Estimates, from a fitted model

ML-estimated Debye temperature [kelvins]
BiCo: 244
Fe2KSb2: 190
AsNbGe: 423
Hg4N6O19: 169
Ru4Co3NdO12: 481
AsSr2: 232
CoNa2O2: 389
InP0.69Sb0.31: 260
Ni2Zr3B2N3: 569
CuIr2Te3.97S0.03: 162
TaNa0.1Ag0.9S3: 255
Ni2HfBr: 229
HfS: 342
LaVRuO: 289
Al0.19Mn0.81: 449
Cd0.94Zn0.06Te: 163
YbAgPt4: 242
HfBrAu2: 152
VDySe4: 206
Re3Ge: 291
Os2Ni2O7: 469
Ir0.58Rh0.36Na0.08Se1.92: 242
CeMg2.55Si0.45: 295
PtCdLa4Ba2O10: 329
Zr2Ni0.27Fe0.73: 248
BaMn1.8Zn0.2Sb2: 210
PbAlCe: 252
BaBRh: 197
AgTi2Te3.87S0.13: 170
Ru3Co2Sb2: 318
Ga4V2Y: 414
AuMg3Sr: 233